Output of a DFT surrogate for known or invented materials (not calculations):

Calculations on a neutral S monovacancy (V_S) in ordered CdTe0.25S0.75 in Pmm2, No. 25 (μ_S at the S-rich limit) with ML-r2SCAN+rVV10 yield an E_form of 2.78 eV.

Calculations on Fe2Ti2Ga in I4/mmm, No. 139 with ML-r²SCAN yield a Drude plasma frequency of 3.75 eV.

Calculations on Ba9Mn6Al7Pt15 in Pbam, No. 55 with ML-r²SCAN yield a shear modulus of 27.8 GPa.

Calculations on Cs2GeP4O12 in I-4 with ML-HSE yield an ion-clamped dielectric constant of 2.41.